Machine-learning estimates, not calculations

formula & method & work of separation [J/m²] \\
\hline
P-3m1 Ta2C(0001) on P6222 TaGe2(10-11) & ML-estimated r2SCAN+rVV10 & 4.2 \\
P-3m1 Ta$_2$C(01-11)/P6$_3$/mmc Mg(0001) & ML-estimated r2SCAN+rVV10 & 2.6 \\